Estimated by a model fitted to DFT

ML-estimated r²SCAN+rVV10 run on NdSe(100) on HgCdTe2(001) [zincblende (100)] (remark: this method failed a lab check: work of separation) finished: work per unit area to separate the interface into two free surfaces = 0.91 J/m²
ML-estimated r²SCAN+rVV10 run on AuSn4(010) on SmRh(100) finished: work per unit area to separate the interface into two free surfaces = 2.77 J/m²
ML-estimated r²SCAN+rVV10 run on CaMg2Sb2(0001) on Ba2PCl(0001) finished: work per unit area to separate the interface into two free surfaces = 0.46 J/m²
ML-estimated r²SCAN+rVV10 run on Pd2B(101) on Hf2S(10-10) finished: work per unit area to separate the interface into two free surfaces = 2.77 J/m²
ML-estimated r²SCAN+rVV10 run on Pm-3m PaIr3(111) on Pm-3m SmRh(110) finished: work per unit area to separate the interface into two free surfaces = 3.63 J/m²
ML-estimated r²SCAN+rVV10 run on Fd-3m Pd13Te3(100) on Pm-3m RbCaF3(100) (remark: this method failed a lab check: work of separation) finished: work per unit area to separate the interface into two free surfaces = 0.67 J/m²
ML-estimated r²SCAN+rVV10 run on Pnnm CrB4(100) on P213 CoSi(100) finished: work per unit area to separate the interface into two free surfaces = 4.02 J/m²
ML-estimated r²SCAN+rVV10 run on TiGe2(010) on FeNi3(111) finished: work per unit area to separate the interface into two free surfaces = 3.31 J/m²